Surrogate-model predictions

## Fm-3m Al(100) on P6/mmm YCu5(10-10)
surrogate r²SCAN+rVV10 results
work of separation: 2.67 J/m²